ML estimates (not calculations):

[ML-r²SCAN and HSE06] NaNpF₆ (space group Fm-3m): electronic permittivity = 1.87
[ML-hybrid DFT (HSE06)] MnNbVO₆ (space group Cc): electronic permittivity = 5.33
[ML-HSEsol] MgCdSe2 (space group Pna21): electronic permittivity = 4.96
[ML-r²SCAN and r²SCAN+rVV10] Na₄InIr₃S₈ (space group R-3m): electronic permittivity = 7.63
[ML-DFT (r2SCAN)] Ba2MoO5 (space group C2): electronic permittivity = 3.63
[ML-r²SCAN and r²SCAN+rVV10] K2S (space group Fm-3m): electronic permittivity = 2.93
[ML-r²SCAN+U and PBEsol+U] BaMn₃(PO₄)₃ (space group Imma): electronic permittivity = 4.16
[ML-DFT (r2SCAN)] InNbO₃ (space group Pbca): electronic permittivity by r2SCAN = 6.63
[ML-DFT (r2SCAN)] rubidium magnesium hydride (space group P6₃/mmc): electronic permittivity by r2SCAN = 3.28
[ML-DFT (r2SCAN)] RbLiAl₈V₂O₁₈ (space group P-3m1): electronic permittivity by r2SCAN = 2.89
[ML-DFT (r2SCAN)] BaRu(BO3)2 (space group R-3): electronic permittivity = 4.61
[ML-DFT (r2SCAN)] Sc₂GeO₄(CO₃) (space group P-1): electronic permittivity = 3.81
[ML-DFT (r2SCAN)] TiTa(PO₄)₃ (space group R3c): electronic permittivity = 3.27
[ML-r²SCAN0] Cs10In14Fe7Si4Te31 (space group P1): electronic permittivity = 6.66
[ML-hybrid DFT (HSE06)] K₈FeSb₇S₁₆ (space group P-1): electronic permittivity = 5.22
[ML-hybrid DFT (HSE06)] SrHfF₆ (space group P2₁/c): electronic permittivity = 2.07